Estimates, from a fitted model

# ML-estimated heat conductivity [W/(m K)]; ML-estimated Debye characteristic temperature [kelvins]
O18Pr2Te5 | 2.8, 400
AsHoNi (F-43m) | 2.9, 340
Sc0.2Ti0.5Br3.8 | 0.65, 120
AlLiS2 | 10, 420
RuSeSn (F-43m) | 5.8, 330
K3FeF5 | 1.7, 320
F4W (P212121) | 3.4, 240
Al2Pd5Sb6 | 18, 240
SmPdAs (F-43m) | 2.0, 260
CaPr2PdO5 (P4/mbm) | 2.3, 390
CsNa2P (Pmmn) | 1.1, 200
Na9CeTe6 | 1.1, 200
OSbSe2Yb | 1.0, 200
Cd0.67Zn0.33Te | 2.5, 180
MgSe3 | 1.6, 230
CeKSb | 1.6, 180
In5O12Y3 | 7.3, 460
CdHfS3 | 1.6, 240
NiP4Sn3 | 15, 310
As12Fe4Ta | 3.2, 420
AgInTe1.96S0.04 | 1.2, 160
OZn2 | 8, 290
TmCoN | 4.9, 380
Mo2NaO8Y | 3.0, 370